C₂₂H₂₀CdN₆O₁₀ (space group P-1) by ML-r2SCAN+rVV10 -> valence-band density-of-states effective mass 9.6 m₀
K₂Pt(BrO₃)₄ (space group P2₁/c) by ML-r2SCAN -> valence-band density-of-states effective mass 11.8 m₀
ZnGa₂CO₆ (space group C2/c) by ML-r2SCAN -> valence-band density-of-states effective mass 6.7 m₀
Ca₃V₂O₃S₄ (space group P6₃) by ML-r2SCAN -> valence-band density-of-states effective mass 4.7 m₀
Y3In2N3O15 (space group P2/m) by ML-r2SCAN+rVV10 -> valence-band density-of-states effective mass 8.4 m₀
C₁₇H₁₅SbF₂N₂O₂ (space group P-1) by ML-r2SCAN+rVV10 -> valence-band density-of-states effective mass 7.8 m₀
antimony tritelluride (Sb₂Te₃) (space group P2₁/m) by ML-r2SCAN+rVV10 -> valence-band density-of-states effective mass 0.47 m₀
CaHg₂P₂ (space group P-3m1) by ML-r2SCAN -> valence-band density-of-states effective mass 0.73 m₀
LiCaWO4Cl (space group P-1) by ML-r2SCAN -> valence-band density-of-states effective mass 9.2 m₀
GePoTeO₆ (space group P-31c) by ML-r2SCAN -> valence-band density-of-states effective mass 1.20 m₀
δ-uranyl oxide by ML-r2SCAN -> valence-band density-of-states effective mass 4.5 m₀
C₁₄H₁₂F₂Te₄SZn (space group P-1) by ML-r2SCAN+rVV10 -> valence-band density-of-states effective mass 4.2 m₀